A machine-learned model estimated all of the following values to approximate the stated functional; they are not calculations or measurements. Some random noise has been added.

The ML-r²SCAN number for the segregation energy (negative when the best interface site is more stable than a site inside the semiconductor) of interstitial N at the Si(001) face beneath a layer of ZrNi₂Si₂ (remark: an idealized interface) is -2.15 eV.
[ML-HSE06] The binding energy of the complex (neutral pair from neutral constituents, positive = bound) for the Nb_Ge–Cu_Ge complex in zinc-blende Si0.5Ge0.5 (ordered alloy phase) is about 1.2 eV.
The predicted segregation energy per atom (most stable interface position minus a position inside the semiconductor) for an extra B atom between lattice sites sitting between the NbIr film and the Si(110) surface (remark: an idealized interface), using ML-r²SCAN, is about -2.99 eV.
With the ML-HSE06 functional, the interstitial trapping energy for the Pt_i defect attached to a monovacancy with four As substituted in its first shell in diamond-cubic Ge (Fd3̄m) (remark: all defects neutral) works out to 2.7 eV.
Turning to a film of Mo(110) on Si-terminated CoSi(111) with H at 3/4 monolayer coverage at the interface (remark: not checked against measurements), the ML-r²SCAN separation energy per unit area (after relaxation, impurity kept on the side that minimizes the energy) amounts to about 2.4 J m-2.
Within ML-HSE06, the binding energy for neutral defects (energy released on pairing) for interstitial Pd next to interstitial Ta in theta-Al2O3 (C2/m) comes to 1.6 eV.
Note that the ML-HSE06 binding energy (positive if they attract) (between neutral defects) for the arsenic–platinum complex (As(In)–Pt(i)) in InP is 1.5 eV.
For the segregation energy (negative when the best interface site is more stable than a site inside the semiconductor) of an extra Pd atom between lattice sites at the SiGe(110) face beneath a layer of RhGe (remark: an idealized interface), ML-r²SCAN yields -1.3 eV.
System: Se on O's site next to interstitial Na in ZrSiO4 (I41/amd); functional: ML-HSE06; pairing energy (neutral pair from neutral constituents, energy released on pairing): about -0.2 eV.
We report the ML-HSE06 binding energy (positive if they attract) (between neutral defects) for Cr on Si's site next to interstitial Cu in diamond cubic Si (Fd-3m) as about 2.7 eV.
The complex binding energy (neutral pair from neutral constituents, > 0 is attractive) for a complex of a substitutional magnesium impurity at the zinc site and a substitutional gold impurity at the indium site (Mg_{Zn}–Au_{In}) in IGZO (P2/m, chemically ordered alloy), according to ML-HSE06, is 0.36 eV.
When Cr on Ge's site next to interstitial Li in zinc-blende SiGe (F-43m, an ordered alloy) is treated with ML-HSE06, the complex binding energy for neutral defects (energy cost of separating the pair) is about 1.5 eV.
For an interstitial vanadium atom at the interface between HfZn₂ and Si(001) (remark: an idealized interface), ML-r²SCAN gives the minimum segregation energy (interface minus semiconductor interior, at the most favourable site) as about -2.40 eV.
The ML-r2SCAN+rVV10 functional places the film-substrate work of separation (including relaxation, with the impurity remaining on the surface where it is more stable) for Sr(111) on W₂B(101) with 4.1 H atoms per square nanometre trapped beneath the film (remark: this method has passed no lab check, and failed one on pairs that react) at 2.46 J m-2.
We report the ML-HSE06 binding energy (positive if they attract) (between neutral defects) for the Ga-Sr pair (Ga_Sn–Sr_Sn) in α-SnO (No. 129) as 1.01 eV.
For one Li atom in an interstitial position at an interface site in the Pt (fcc)/Ge(111) stack (remark: an idealized interface), the segregation energy (minimum dopant energy over interface sites minus its energy within the semiconductor) at the ML-r²SCAN level of theory is -0.9 eV.
